formula & symmetry & functional & electron-phonon resistivity at 300 K [uOhm cm] \\
\hline
CaCu4P3 & P4/mmm & ML-r²SCAN & 17.5 \\
GaPtY & P-62m & ML-r²SCAN & 43.4 \\
BaGe3Pt & I4mm & ML-r²SCAN & 21.3 \\
Ni5Pt & Cmmm & ML-PBEsol & 3.17 \\
C3N2Re9Ti4 & P-6m2 & ML-r²SCAN & 31.2 \\
Sc9Ti4B2N3 & P-3m1 & ML-r²SCAN & 113 \\
Al11Ni4TaY & I4/mmm & ML-PBEsol & 19.0 \\
In3Fe3Si2O12 & P4/mbm & ML-r²SCAN & 93 \\
In4Mn & I4/m & ML-r²SCAN & 27.8 \\
Co2MnSi & P4/mmm & ML-PBEsol & 14.5 \\
rhodium disulfide & P-3m1 & ML-r²SCAN & 70 \\
Sc4TiCd2Ge5 & Pnnm & ML-r²SCAN & 62 \\
Al4Au3La2Ru & P2/m & ML-r²SCAN & 46 \\
ordered Ga0.25Al0.75B & R-3m & ML-r²SCAN & 7.8 \\
Th2LiSiTe2 & Pccm & ML-r²SCAN & 48 \\
HfNi6Sn & Cmmm & ML-r²SCAN & 20.9 \\
NiPt3V12 & Pmmm & ML-PBEsol & 110 \\
CuFe5Ga9Hf3 & Pm-3m & ML-r²SCAN & 56 \\
ScTa8TiSbN7 & P-3m1 & ML-r²SCAN & 64 \\
Ca2CuGe2Pd11 & R-3m & ML-r²SCAN & 18.9 \\
N2TaZn & Pmma & ML-r²SCAN & 45.7 \\
Mg2CrSb4Ru4Rh3 & P3m1 & ML-r²SCAN & 44.9 \\
Ag12La16Pd3Pt2 & P-4m2 & ML-r²SCAN & 67 \\
MnCoSb & F-43m & ML-PBEsol & 24.9 \\
Mg3Pt2Si & P6_3/mmc & ML-PBEsol & 14.2 \\
NaSc2Te7 & Cmmm & ML-PBEsol & 27.8 \\
GaLa2Pt & Amm2 & ML-r²SCAN & 122 \\
LaAg2 & Imma & ML-r²SCAN & 46.0 \\
BaBi2In6 & P4/mmm & ML-r²SCAN & 52 \\
Pt6TiZn & P4/mmm & ML-PBEsol + spin-orbit coupling & 25.4 \\
C2IrW3 & Amm2 & ML-r²SCAN & 23.6 \\
manganese tetraboride & Pmc2_1 & ML-r²SCAN & 32.5 \\